These calculated values have been blurred a little, so none is exact

| formula | space group | system | functional | (0/-1) acceptor level above the valence band [eV] |
|---|---|---|---|---|
| polar orthorhombic HfO2 | Pca21, orthorhombic | Si–Al complex (Si_Hf–Al_Hf) | approximate HSE06 | 1.19 |